Compound  Theory  Remark  Result
β-Al0.5Ga1.5O3/β-Al0.5In0.5GaO3 on β-Al0.25Ga1.75O3(010)  an ML model of a dielectric-dependent hybrid+SOC  this method failed a lab check  CBM of β-Al₀.₅In₀.₅GaO₃ relative to β-Al₀.₅Ga₁.₅O₃ -0.63 eV
β-AlGaO₃/β-Al₀.₅In₀.₂₅Ga₁.₂₅O₃ heterojunction (substrate: β-AlGaO₃(2̄01))  an ML model of a dielectric-dependent hybrid+SOC  this method failed a lab check  CBM of β-Al₀.₅In₀.₂₅Ga₁.₂₅O₃ relative to β-AlGaO₃ -0.66 eV
β-Al0.75In0.5Ga0.75O3/β-AlIn0.5Ga0.5O3 on β-Al0.5Ga1.5O3(001)  an ML model of a dielectric-dependent hybrid+SOC  this method failed a lab check  CBM of β-AlIn₀.₅Ga₀.₅O₃ relative to β-Al₀.₇₅In₀.₅Ga₀.₇₅O₃ 0.09 eV
LaAl₀.₂₅Lu₀.₇₅O₃/BaTiO₃ heterojunction (substrate: LaScO₃(001))  an ML model of a dielectric-dependent hybrid+SOC  this method failed a lab check  CBM of BaTiO₃ relative to LaAl₀.₂₅Lu₀.₇₅O₃ -3.42 eV